{"formula": "Fm-3m Al(100) on a P-4m2 CdZnTe2(100) [zincblende (110)] substrate", "xc": "ML-r2SCAN+rVV10 with HSE06 band edges", "remark": "this method failed a lab check", "electron Schottky barrier [eV]": 0.61}
{"formula": "Zr2Zn4In4Ga5Sn2", "sg": "R3m", "xc": "ML-DFT-r2SCAN", "E_form [eV atom⁻¹]": -0.14}